Estimated by a model fitted to DFT

Calculations on ZrPtGe (001)/CaAg (001) with ML-predicted r2SCAN+rVV10 yield a work of separation of 2.3 J/m².

With ML-predicted r2SCAN+rVV10, we obtain for CoSi2 (111)/hexagonal Si3N4 (0001) (remark: this method failed a lab check: work of separation) a work of separation of 3.5 J/m².

With ML-predicted r2SCAN+rVV10, we obtain for the Pt (001)/Ni2Si (101) interface (remark: this method has passed no lab check, and failed one on pairs that react) a work of separation of 4.5 J/m².

Calculations on R32 Ni3S2(10-11) on P63/mmc BN(0001) with ML-predicted r2SCAN+rVV10 (remark: this method failed a lab check: work of separation) yield a work of separation of 0.4 J/m².

With ML-predicted r2SCAN+rVV10, we obtain for Ba2Nb5O9 (001)/NbRuSb (110) (remark: this method failed a lab check: work of separation) a work of separation of 1.5 J/m².

With ML-predicted r2SCAN+rVV10, we obtain for P63/mmc Ru(10-10) on Pm-3m YbHg(110) a work of separation of 3.3 J/m².

With ML-predicted r2SCAN+rVV10, we obtain for Fm-3m SnF3(110) on Fm-3m GeTe(110) a work of separation of 0.3 J/m².

With ML-predicted r2SCAN+rVV10, we obtain for the Ta (110)/C54-structured TiSi2 (001) interface (remark: this method has passed no lab check, and failed one on pairs that react) a work of separation of 4.7 J/m².

With ML-predicted r2SCAN+rVV10, we obtain for Fd-3m MgSc2S4(100) on Pna21 ZnGeN2(010) a work of separation of 1.3 J/m².

With ML-predicted r2SCAN+rVV10, we obtain for LaMg (111)/cubic HfO2 (111) (remark: this method failed a lab check: work of separation) a work of separation of 1.5 J/m².

Calculations on R3m NiS(11-20) on P4/nmm PrOI(001) with ML-predicted r2SCAN+rVV10 (remark: this method failed a lab check: work of separation) yield a work of separation of 0.3 J/m².

With ML-predicted r2SCAN+rVV10, we obtain for fcc Co (100)/Cr5B3 (101) a work of separation of 5.5 J/m².

With ML-predicted r2SCAN+rVV10, we obtain for LuPd (110)/ZrRu (100) a work of separation of 4.1 J/m².

With ML-predicted r2SCAN+rVV10, we obtain for Fd-3m LuIr2(110) on P-3m1 Mg3Nb6O11(11-20) (remark: this method failed a lab check: work of separation) a work of separation of 2.6 J/m².

With ML-predicted r2SCAN+rVV10, we obtain for Fd-3m C(100) on Amm2 BaTiO3(100) a work of separation of 3.1 J/m².

Calculations on LaPt2 (111)/ThN (111) with ML-predicted r2SCAN+rVV10 yield a work of separation of 2.8 J/m².

Calculations on P4/nmm TaMoN(001) on P6/mmm TiB2(0001) with ML-predicted r2SCAN+rVV10 yield a work of separation of 3.9 J/m².

With ML-predicted r2SCAN+rVV10, we obtain for Ti3InN (100)/MgSb2O6 (100) (remark: this method failed a lab check: work of separation) a work of separation of 4.6 J/m².

With ML-predicted r2SCAN+rVV10, we obtain for BaAg5 (0001)/RhSi (111) a work of separation of 2.3 J/m².

With ML-predicted r2SCAN+rVV10, we obtain for the Al3Sc (111)/Al-terminated Ti2AlN (0001) interface (remark: this method has passed no lab check, and failed one on pairs that react) a work of separation of 2.4 J/m².

With ML-predicted r2SCAN+rVV10, we obtain for R-3m CaCN2(01-12) on P42/nmc HfO2(100) a work of separation of 2 J/m².

Calculations on BaF2 (110)/SrCeN2 (10-14) with ML-predicted r2SCAN+rVV10 yield a work of separation of 0.7 J/m².

With ML-predicted r2SCAN+rVV10, we obtain for Sn(100) on N-ended Ti3AlN(111) (antiperovskite structure) (remark: this method has passed no lab check, and failed one on pairs that react) a work of separation of 1.5 J/m².

Calculations on Ta3AlC2 (0001)/Nb2B3 (010) with ML-predicted r2SCAN+rVV10 yield a work of separation of 4.6 J/m².